Machine-learning estimates for real and hypothetical materials (not simulated directly)

Compound  Theory  Remark  Electron barrier [eV]
ZnTe(001) with a ZrMo2 overlayer  ML-r2SCAN with HSE06 band edges  this method failed a lab check  1.20
AlP(001) with a VNi2 overlayer  ML-r2SCAN with HSE06 band edges  this method failed a lab check  0.76
3C-SiC(100) with a TiSi overlayer  ML-r2SCAN with HSE06 band edges  this method failed a lab check  0.29
Mo2B on Si(111)  ML-r2SCAN with HSE06 band edges  this method failed a lab check  0.50
Ga2AsP(001) with a NbGa3 overlayer  ML-r2SCAN with HSE06 band edges  this method failed a lab check  0.99
6H-SiC(0001) with a PtGe2 overlayer  ML-r2SCAN with HSE06 band edges  this method failed a lab check  1.41
ZrGe on β-Ga2O3(-201)  ML-r2SCAN with HSE06 band edges  this method failed a lab check  -0.16
SiGe(100) with a CaAg overlayer  ML-r2SCAN with HSE06 band edges  this method failed a lab check  0.35
β-Ga2O3(001) with a VIr3 overlayer  ML-r2SCAN with HSE06 band edges  this method failed a lab check  0.59
Ge(110) with a VP overlayer  ML-r2SCAN with HSE06 band edges  this method failed a lab check  0.59
F-terminated diamond(110) with a RhGa overlayer  ML-r2SCAN with HSE06 band edges  this method failed a lab check  0.87
O-terminated diamond(100) with a CuGa2 overlayer  ML-r2SCAN with HSE06 band edges  this method failed a lab check  3.61